Estimates, from a fitted model

"TeS","ML-estimated bandgap","2.09 electron volts"

"Ca2TeO5","ML-estimated bandgap","4.26 electron volts"

"Al0.26In0.74P","ML-estimated bandgap","1.90 electron volts"

"Eu4Ge0.62Si2.38O12","ML-estimated bandgap","4.00 electron volts"

"SiNF","ML-estimated bandgap","7.45 electron volts"

"Zn0.89Cd0.11Se","ML-estimated bandgap","2.97 electron volts"

"PtGeS3","ML-estimated bandgap","1.85 electron volts"

"Al2FeS4","ML-estimated bandgap","2.42 electron volts"

"H15AsTeI2C6","ML-estimated bandgap","2.91 electron volts"

"Ca2NBr (space group P63/mmc)","ML-estimated bandgap","1.87 electron volts"

"Nd0.6Al1.4O3","ML-estimated bandgap","5.97 electron volts"

"Cs2AgBi0.9Sb0.1Br6","ML-estimated bandgap","2.05 electron volts"

"Mg2As1.8I0.2O7","ML-estimated bandgap","4.09 electron volts"

"Cs2Be3TlCrCl12","ML-estimated bandgap","3.91 electron volts"

"Ca3Si0.64Ge0.36O","ML-estimated bandgap","1.23 electron volts"

"ZrCd3Se2I6","ML-estimated bandgap","2.32 electron volts"